Estimated by a model fitted to DFT

At the estimated HSE06 level, an O–C defect pair (O(i)–C(i)) in monoclinic zirconium(IV) oxide (space group P2_1/c, monoclinic) shows a binding energy for C(i) (q = -2) + O(i) (q = -2) → (C(i)–O(i)) (q = -4) (positive = bound) of -0.3 eV. At the surrogate HSE06 level, a Lu–B defect pair (Lu(Ge)–B(Si)) in zinc-blende Si0.5Ge0.5 (space group F-43m, cubic) (compositionally ordered alloy) shows a binding energy for B(Si) (q = -1) + Lu(Ge) (q = +1) + h⁺ → (B(Si)–Lu(Ge)) (q = +1) (positive = bound) of 0.88 eV. At the ML-HSE06 level, a Cr–C defect pair (Cr(i)–C(i)) in diamond cubic elemental silicon (space group Fd-3m, cubic) (remark: shallow levels aren't counted) shows a (0/1+) level relative to the valence band maximum of 0.25 eV. According to ML-predicted HSE06, Be on Hf's site next to Fe on Hf's site in monoclinic HfO2 (space group P21/c) has a binding energy for neutral defects (positive = bound) of 0.87 eV. At the estimated HSE06 level, a Te–In defect pair (Te(N)–In(Si)) in β-trisilicon tetranitride shows a binding energy for Fermi level in the middle of the gap (positive = bound) of 0.85 eV. According to ML-HSE06, a Li–Mn defect pair (Li(i)–Mn(B)) in h-boron nitride has a binding energy for Mn(B) (q = -1) + Li(i) (q = +1) → (Mn(B)–Li(i)) (q = 0) (positive = bound) of 2.18 eV. According to estimated HSE06, interstitial H next to interstitial vanadium (V, which isn't a vacancy) in wurtzite AlN (space group P63mc) (remark: shallow levels aren't counted) has a (1+/2+) level's depth below the conduction band minimum of 3.25 eV. According to ML-predicted r2SCAN, Si-vacancy-assisted migration of Si-site Co in 3C-carborundum (1+ charge state) has a migration barrier of 5.48 eV. According to ML-HSE06, an As–Ag defect pair (As(O)–Ag(Sn)) in tetragonal rutile tin(IV) oxide (remark: shallow levels aren't counted) has a (4+/5+) level relative to the valence band maximum of 0.31 eV. At the ML-estimated HSE06 level, C on As's site next to K on Ga's site in zinc-blende GaAs (space group F-43m) shows a binding energy for C(As) (q = -1) + K(Ga) (q = -1) → (C(As)–K(Ga)) (q = -2) (positive = bound) of 0.27 eV. At the estimated HSE06 level, a Mo–La defect pair (Mo(Ga)–La(Ga)) in monoclinic gallium sesquioxide shows a binding energy for La(Ga) (q = 0) + Mo(Ga) (q = +1) → (La(Ga)–Mo(Ga)) (q = +1) (positive = bound) of 0.11 eV. According to ML-estimated HSE06, a Hf–As defect pair (Hf(Si)–As(Si)) in alpha-quartz silicon(IV) oxide (space group P3_221, trigonal) (remark: shallow levels aren't counted) has a (1-/1+) level relative to the valence band maximum of 4.12 eV. At the ML-r2SCAN level, Hf migration by the vacancy mechanism in Sc2O3 (space group Ia-3) (bixbyite, on Sc's site, paired with a vacancy of Sc, charge -2) shows a migration barrier of 3.16 eV. At the ML-r2SCAN level, interstitial Ti diffusion in zinc-blende cadmium(II) telluride (1+ charge state) shows a migration barrier of 1 eV. At the surrogate HSE06 level, a Ti–N defect pair (Ti(La)–N(O)) in hexagonal lanthanum sesquioxide (remark: shallow levels aren't counted) shows a (0/2+) level relative to the valence band maximum of 2.12 eV. At the ML-HSE06 level, a N–Ga defect pair (N(O)–Ga(Ti)) in anatase (titanium(IV) oxide) (remark: shallow levels aren't counted) shows a (2-/4+) level relative to the valence band maximum of 2.32 eV.